ML-DFT (r2SCAN) predicts that In$_{3}$ZnAsTe$_{4}$ (P1) has an ε$_{elec}$ from r2SCAN of 9.
ML-r2SCAN+U predicts that the (010) facet of yttrium tantalum oxide (YTaO$_{4}$) (Cmcm) (from the bulk band edges) has a valence band maximum below the vacuum level of 7.8 eV.